Estimates, from a fitted model

For each compound: ML-estimated volume per atom [Å³]; ML-estimated bulk modulus [GPa]
K5Hf4F21 | 14.83 36
Co2Ni2W2O9 | 10.65 160
K2CrSb3H2F20 | 14.74 15
Sm2Te2Se2O13 | 14.48 60
BiBa2Cl7 | 29.6 28
HoLaTe3 | 32.3 51
KBa0.6Ca0.4Be2Au2O6F (P-31c) | 14.32 63
LiHgP0.99As0.01O4 | 12.04 77